Machine-learning estimates for real and hypothetical materials

Calculations on Pd₈GaBi₂ (space group C2/m) with ML-DFT-r2SCAN yield a worst-axis ρ0λ of 20.7 ×10⁻¹⁶ Ω m². With ML-r2SCAN+rVV10, we obtain for Cu₃SnS₈ (space group R-3) a worst-axis ρ0λ of 24.1 ×10⁻¹⁶ Ω m². With ML-DFT-r2SCAN, we obtain for ScCuZn₂ (space group Pnma) a worst-axis ρ0λ of 23.2 ×10⁻¹⁶ Ω m². Calculations on YCu3Zn2 (space group P6/mmm) with ML-DFT-r2SCAN yield a worst-axis ρ0λ of 12.8 ×10⁻¹⁶ Ω m². With ML-DFT-r2SCAN, we obtain for Hf₂MnAg₆ (space group P-3m1) a worst-axis ρ0λ of 22.7 ×10⁻¹⁶ Ω m². With ML-DFT-r2SCAN, we obtain for BaNb3VO6 (space group Pmmm) a worst-axis ρ0λ of 119 ×10⁻¹⁶ Ω m². With ML-DFT-r2SCAN, we obtain for MnRh (space group P4/mmm) a worst-axis ρ0λ of 13.5 ×10⁻¹⁶ Ω m². With ML-DFT-r2SCAN, we obtain for ZrTi₂Ni₂Ir₂As₄ (space group Pm) a worst-axis ρ0λ of 44.0 ×10⁻¹⁶ Ω m². Calculations on CaCu₆Si₆ (space group R3m) with ML-DFT-r2SCAN yield a worst-axis ρ0λ of 27.9 ×10⁻¹⁶ Ω m². Calculations on Y₆Mg₅Cu (space group Cmmm) with ML-DFT-r2SCAN yield a worst-axis ρ0λ of 20.8 ×10⁻¹⁶ Ω m². Calculations on Zr6PtIn (space group P1) with ML-DFT-r2SCAN yield a worst-axis ρ0λ of 29.9 ×10⁻¹⁶ Ω m². With ML-DFT-r2SCAN, we obtain for Zr3Ti3Cu3Tc2P4 (space group C222) a worst-axis ρ0λ of 33.8 ×10⁻¹⁶ Ω m². With ML-DFT-r2SCAN, we obtain for Hf₂ZrMn (space group P-6m2) a worst-axis ρ0λ of 42.0 ×10⁻¹⁶ Ω m². Calculations on Sc5ZrNi6 (space group Cmmm) with ML-DFT-r2SCAN yield a worst-axis ρ0λ of 9.3 ×10⁻¹⁶ Ω m². With ML-DFT-r2SCAN, we obtain for SrCuMn₂Se₄ (space group Cmcm) a worst-axis ρ0λ of 72 ×10⁻¹⁶ Ω m². With ML-DFT-r2SCAN, we obtain for Ca6InSi5Ir2W (space group P-3m1) a worst-axis ρ0λ of 77 ×10⁻¹⁶ Ω m². With ML-DFT-r2SCAN, we obtain for YLa2Cu4 (space group I4/mmm) a worst-axis ρ0λ of 22.2 ×10⁻¹⁶ Ω m². Calculations on Hf₄InPSb₂ (space group P31m) with ML-DFT-r2SCAN yield a worst-axis ρ0λ of 48.5 ×10⁻¹⁶ Ω m². Calculations on YAu₆Ag₆ (space group Immm) with ML-DFT-r2SCAN yield a worst-axis ρ0λ of 17.3 ×10⁻¹⁶ Ω m². Calculations on DyGaSb₂ (space group C222₁) with ML-r2SCAN+rVV10 yield a worst-axis ρ0λ of 122 ×10⁻¹⁶ Ω m². Calculations on YCuGa (space group Pnma) with ML-DFT-r2SCAN yield a worst-axis ρ0λ of 23.0 ×10⁻¹⁶ Ω m². Calculations on ScFeRu (space group Pnma) with ML-DFT-r2SCAN yield a worst-axis ρ0λ of 25.1 ×10⁻¹⁶ Ω m². Calculations on La₃Zn₄SiRh₅ (space group P-1) with ML-DFT-r2SCAN yield a worst-axis ρ0λ of 31.1 ×10⁻¹⁶ Ω m². Calculations on Ta5Cu6In (space group P2/m) with ML-DFT-r2SCAN yield a worst-axis ρ0λ of 22.0 ×10⁻¹⁶ Ω m². With ML-DFT-r2SCAN, we obtain for MgCo₄Ge₆ (space group I-42m) a worst-axis ρ0λ of 56 ×10⁻¹⁶ Ω m². With ML-DFT-r2SCAN, we obtain for Pt₂LaSi (space group P2₁/m) a worst-axis ρ0λ of 26.9 ×10⁻¹⁶ Ω m². With ML-DFT-r2SCAN, we obtain for NiPdTe₄ (space group P2₁/c) a worst-axis ρ0λ of 28.2 ×10⁻¹⁶ Ω m². With ML-DFT-r2SCAN, we obtain for Sr2RhGa6 (space group C2/m) a worst-axis ρ0λ of 31.6 ×10⁻¹⁶ Ω m². With ML-DFT-r2SCAN, we obtain for Y2WRh5Si2 (space group P4/mbm) a worst-axis ρ0λ of 40.5 ×10⁻¹⁶ Ω m². With ML-DFT-r2SCAN, we obtain for VMoNi₆ (space group P-6m2) a worst-axis ρ0λ of 21.1 ×10⁻¹⁶ Ω m². With ML-DFT-r2SCAN, we obtain for W2Pd3Ga (space group Cmmm) a worst-axis ρ0λ of 17.2 ×10⁻¹⁶ Ω m². With ML-DFT-r2SCAN, we obtain for Pt₄Cu₃Ge (space group I4/mmm) a worst-axis ρ0λ of 12.4 ×10⁻¹⁶ Ω m².